Surrogate-model predictions

Ga2O3 (C2/m), mobile interstitial Pd carrying total charge +1, β-phase / ML-estimated r2SCAN / migration energy 0.29 eV
WS2, As_i carrying total charge +1, bulk 2H / estimated r2SCAN / energy barrier for diffusion (excluding formation) 0.78 eV
rhombohedral LaAlO3, one P atom in place of a host O atom in the first coordination shell of the B_La substitutional defect / ML-predicted HSE06 (remark: shallow levels aren't counted) / transition level above valence band (+7/+5) 0.67 eV
wurtzite ZnO (P63mc), N_O-Y_Zn complex / ML-estimated HSE06 / binding energy (positive if they attract) (N_O(+3) + Y_Zn(+1) → N_O–Y_Zn(+4)) -1.36 eV
C (Fd-3m), vanadium (V, which isn't a vacancy) on C's site next to interstitial K / ML-HSE06 hybrid DFT (remark: shallow levels aren't counted) / ε(1+/0) − Ev 2.8 eV
Si2N2O (Cmc21), migration of interstitial S, orthorhombic, charge +1 / estimated r2SCAN / migration barrier 0.75 eV
wurtzite AlN, Hf at a site normally held by Al immediately neighbouring the Na_Al substitutional defect / estimated HSE06 / complex binding energy, Hf_Al(+1) + Na_Al(-2) → Hf_Al–Na_Al(-1) 1.23 eV
beta-Si3N4 (P63/m), P on Si's site next to Ta on Si's site / ML-estimated HSE06 (remark: shallow levels aren't counted) / transition level above valence band (-3/-4) 5.45 eV
rutile GeO2, first-neighbour pair formed by one Fe atom in an interstitial position and a single La atom replacing Ge / ML-predicted HSE06 / binding energy evaluated at the conduction band's bottom 0.44 eV
La2O3 (P-3m1), -5 state of Li_La with a neighbouring V_La, hexagonal / ML-predicted r2SCAN / activation energy for migration 1.27 eV
4H-SiC, Pt_Si-Ni_i pair / estimated HSE06 / binding energy of the +2 complex 0.62 eV
zinc-blende ZnSe, single Ag atom replacing Zn with the Re_Zn substitutional defect as its nearest neighbour / estimated HSE06 (remark: shallow levels aren't counted) / +1/0 thermodynamic level below the CBM 1.73 eV